1. tetragonal LaAs₃ [#139]: ML-r2SCAN+rVV10 LSPR quality factor −ε′/ε″ (λ = 633 nm) 0.19
2. tetragonal YAuGa₃ [#107]: ML-r2SCAN LSPR quality factor −ε′/ε″ (λ = 633 nm) 0.09
3. tetragonal La₅Mg₂Rh [#140]: ML-r2SCAN LSPR quality factor −ε′/ε″ (λ = 633 nm) 0.57
4. Au8Al2Sn [P3m1]: ML-r2SCAN LSPR quality factor −ε′/ε″ (λ = 633 nm) 0.82
5. PdBi2Ag [Pn-3m]: ML-r2SCAN LSPR quality factor −ε′/ε″ (λ = 633 nm) 0.42
6. Ba2MgIr3As4 [P-4m2]: ML-r2SCAN LSPR quality factor −ε′/ε″ (λ = 633 nm) 0.27
7. orthorhombic AgNi₅Si₂ [#71]: ML-r2SCAN LSPR quality factor −ε′/ε″ (λ = 633 nm) 0.45
8. rhombohedral Ca₂LaHf₁₅N₁₂ [#166]: ML-r2SCAN LSPR quality factor −ε′/ε″ (λ = 633 nm) 0.18
9. tetragonal Ba₃LaGa₃Cu₇ [#99]: ML-r2SCAN LSPR quality factor −ε′/ε″ (λ = 633 nm) 0.47
10. tetragonal SrNiPdGa₂ [#119]: ML-r2SCAN LSPR quality factor −ε′/ε″ (λ = 633 nm) 0.52
11. tetragonal yttrium tetraboride [#127]: ML-r2SCAN LSPR quality factor −ε′/ε″ (λ = 633 nm) 0.09
12. Sr2Ca3In33Ga3Ni6 [R3m]: ML-r2SCAN LSPR quality factor −ε′/ε″ (λ = 633 nm) 0.67
13. tetragonal Ca₃Ti₄ [#139]: ML-r2SCAN LSPR quality factor −ε′/ε″ (λ = 633 nm) 0.34
14. Sr2I5Cl2 [Cmcm]: ML-r2SCAN LSPR quality factor −ε′/ε″ (λ = 633 nm) 2.20
15. rhombohedral PtAlO₂ [#166]: ML-r2SCAN LSPR quality factor −ε′/ε″ (λ = 633 nm) 0.16
16. orthorhombic La₂Y₁₂Ga₇ [#44]: ML-r2SCAN LSPR quality factor −ε′/ε″ (λ = 633 nm) 0.08